Approximate values from a learned model for real and hypothetical materials (not first-principles results).

- junction between In0.75Ga0.25P and In0.25Ga0.75As0.75Sb0.25 grown on InP(001): ML-HSE06+SOC (remark: this method failed a lab check) conduction band offset (In0.25Ga0.75As0.75Sb0.25 relative to In0.75Ga0.25P) -0.20 eV
- Ge4O3S(001) surface (space group #13), from the bulk band edges: ML-r²SCAN+rVV10 ionization energy 5.15 eV
- ScLaB2O6 (space group #2): ML-HSE06 estimated band gap 6.49 eV
- Cu2Zn2TlK2F13 (space group #115): ML-r2SCAN effective hole mass 5.1 m_e
- Zr2PbO(010) surface (space group #15): ML-r2SCAN surface formation energy 0.95 J m⁻²
- rubidium cadmium fluoride (space group #62), europium-on-cadmium substitution (Eu(Cd)): ML-DD-RSH-CAM (remark: further charges may be stable) trap level Et − Ev (0/+1) 5.73 eV
- BeGeN2 (space group #26), hydrogen interstitial (H(i)): an ML model of the study of a defect (r²SCAN, against HSE06's band edges) (remark: further charges may be stable) defect formation energy at mid-gap under the most favorable growth conditions 2.10 eV
- amorphous Li–Al–Ti–O (27.4 at.% Li, 16.4 at.% Al, 6 at.% Ti and 50.2 at.% O): ML-r²SCAN+rVV10 (remark: a learned potential made the glass) energy of formation -2.86 eV/atom